Machine-learning estimates, not calculations

| formula | functional | remark | result |
|---|---|---|---|
| film of Ni3Si(100) on Ba2Nb5O9(001) | surrogate r2SCAN+rVV10 | - | work of interfacial separation 1.91 J m-2 |
| P4132 Mo3Al2C(110) on Pnma Ni2Ge(100) | surrogate r2SCAN+rVV10 | - | work of interfacial separation 3.62 J m-2 |
| film of LaMg3(100) on TiSi2(010) [Cmcm] | surrogate r2SCAN+rVV10 | - | work of interfacial separation 2.35 J m-2 |
| film of ScGe2(021) on Ir3Si4(100) | surrogate r2SCAN+rVV10 | - | work of interfacial separation 2.52 J m-2 |
| P6/mmm NbB2(0001) on Fm-3m Pt(110) | surrogate r2SCAN+rVV10 | - | work of interfacial separation 5.99 J m-2 |
| film of Ni(111) on Nb21S8(100) | surrogate r2SCAN+rVV10 | - | work of interfacial separation 3.64 J m-2 |
| film of ZrH2(101) on TiSi(001) | surrogate r2SCAN+rVV10 | - | work of interfacial separation 2.07 J m-2 |
| K(110) on AlPO4(10−12) (berlinite structure) | surrogate r2SCAN+rVV10 | this method failed a lab check: a work of adhesion's change between two substrates | work of separation (WoS) 0.52 J m-2 |
| film of Pd(100) on Cs2SnCl6(100) | surrogate r2SCAN+rVV10 | this method failed a lab check: work of separation | work of interfacial separation 0.38 J m-2 |
| Fm-3m Co2FeAl(110) on P63/mmc ZrNi3(10-10) | surrogate r2SCAN+rVV10 | - | work of interfacial separation 4.22 J m-2 |
| Ir(001) on CdF2(111) (fluorite structure) | surrogate r2SCAN+rVV10 | this method failed a lab check: a work of adhesion's change between two substrates | work of separation (WoS) 0.89 J m-2 |
| film of CoAl(110) on YSi(010) | surrogate r2SCAN+rVV10 | - | work of interfacial separation 2.5 J m-2 |